ML estimates.

According to ML-HSE06, Cr3SbSe3 in No. 176 has an estimated band gap of 0.03 eV.